Calculated results with some random noise added

Q: What does approximate HSE06 give for the 1NN complex of the N-on-O substitution with one N atom in place of a host O atom in α-Al2O3 (space group R-3c) (remark: N_O–N_O(+4) may not be converged; the host may rearrange around N_O–N_O(+3); the host may rearrange around N_O–N_O(+4))?
A: The location of ε(+4/+3) above the valence band edge is 0.44 eV.